Estimates for ideal, clean interfaces

We ran ML-predicted r2SCAN+rVV10 on the bct indium(001)/monoclinic magnesium tungstate (010) interface (remark: this method failed a lab check: work of separation) and found that its ideal work of separation is 0.32 J m⁻².
We ran ML-predicted r2SCAN+rVV10 on the cubic lanthanum(110)/tetragonal trinickel phosphide (110) interface and found that its ideal work of separation is 2.86 J m⁻².
When the hexagonal potassium arsenide (0001)/orthorhombic silicon disulfide (100) interface is calculated with ML-predicted r2SCAN+rVV10, the ideal work of separation is 0.24 J m⁻².
When Pnma Cr3C2(001) on P312 SrGeTeO6(11-20) is calculated with ML-predicted r2SCAN+rVV10 (remark: this method failed a lab check: work of separation), the ideal work of separation is 3.76 J m⁻².
When Fm-3m NdSb(100) on I-42m V3S(110) is calculated with ML-predicted r2SCAN+rVV10, the ideal work of separation is 1.81 J m⁻².
We ran ML-predicted r2SCAN+rVV10 on the cubic HoTl(110)/cubic carbon(110) interface (remark: this method failed a lab check: work of separation) and found that its ideal work of separation is 3.27 J m⁻².
When Fm-3m MgO(100) on Pna21 ZnCl2(100) is calculated with ML-predicted r2SCAN+rVV10, the ideal work of separation is 0.64 J m⁻².
When the wurtzite-derived Zn2PN3(100)/hafnium oxide (010) (Pbca) interface is calculated with ML-predicted r2SCAN+rVV10, the ideal work of separation is 2.85 J m⁻².
When the H-phase Ti2AlN(10-10)/orthorhombic barium zinc oxysulfide (110) interface is calculated with ML-predicted r2SCAN+rVV10 (remark: this method failed a lab check: work of separation), the ideal work of separation is 1.88 J m⁻².
We ran ML-predicted r2SCAN+rVV10 on the bixbyite dysprosium oxide (110)/rhombohedral lanthanum aluminate (11-20) interface and found that its ideal work of separation is 2.15 J m⁻².
We ran ML-predicted r2SCAN+rVV10 on the hexagonal ruthenium(0001)/cubic lithium selenide (110) interface (remark: this method failed a lab check: work of separation) and found that its ideal work of separation is 1.36 J m⁻².
When P42/mnm TaO2(100) on C2/m TaSb2(001) is calculated with ML-predicted r2SCAN+rVV10, the ideal work of separation is 2.11 J m⁻².